Estimates for ideal, clean interfaces

At the ML-predicted r2SCAN+rVV10 level, BaMg$_{2}$Sb$_{2}$(0001) (P$\bar{3}$m1) deposited on Sc$_{2}$S$_{3}$(001) (Fddd) shows a work of separation per unit area of 0.72 J m⁻².
According to ML-predicted r2SCAN+rVV10, La(111) bonded to LaGaO$_{3}$(100) (remark: this method failed a lab check: a work of adhesion's change between two substrates) has an interface separation energy of 2.45 J m⁻².
At the ML-predicted r2SCAN+rVV10 level, P63/mmc AlTi4N3(0001) on P21212 Pd7Se4(010) shows a work of separation per unit area of 4.18 J m⁻².
At the ML-predicted r2SCAN+rVV10 level, Nb$_{6}$C$_{5}$(11$\bar{1}$) (C2/m) deposited on SrSn(010) (Cmcm) shows a work of separation per unit area of 1.96 J m⁻².
At the ML-predicted r2SCAN+rVV10 level, Sc$_{2}$O$_{2}$S(0001) (P6$_{3}$/mmc) deposited on Nd$_{2}$O$_{2}$Se(0001) (P$\bar{3}$m1) shows a work of separation per unit area of 0.97 J m⁻².
At the ML-predicted r2SCAN+rVV10 level, TmTl(111) (Pm$\bar{3}$m) deposited on Nb$_{5}$N$_{6}$(0001) (P6$_{3}$/mcm) shows a work of separation per unit area of 3.03 J m⁻².
According to ML-predicted r2SCAN+rVV10, MoSe$_{2}$(0001) (P6$_{3}$/mmc) deposited on GaSb(111)A (F$\bar{4}$3m) has a work of separation per unit area of 0.27 J m⁻².
According to ML-predicted r2SCAN+rVV10, Ni$_{3}$B(010) (Pnma) deposited on Sc$_{2}$C(0001) (P$\bar{3}$m1) has a work of separation per unit area of 4.08 J m⁻².
According to ML-predicted r2SCAN+rVV10, Cr$_{3}$C$_{2}$(001) (Pnma) deposited on MnSb(10$\bar{1}$0) (P6$_{3}$/mmc) has a work of separation per unit area of 2.74 J m⁻².
At the ML-predicted r2SCAN+rVV10 level, NbIr(110) (P4/mmm) deposited on TmAu(100) (Pm$\bar{3}$m) shows a work of separation per unit area of 3.61 J m⁻².
At the ML-predicted r2SCAN+rVV10 level, Ru$_{5}$Si$_{3}$(100) (Pbam) deposited on Zr$_{3}$Si(100) (P4$_{2}$/n) shows a work of separation per unit area of 4.82 J m⁻².
According to ML-predicted r2SCAN+rVV10, AgMg(110) bonded to Sn-terminated SrSnO$_{3}$(010) (remark: this method failed a lab check: a work of adhesion's change between two substrates) has an interface separation energy of 2.11 J m⁻².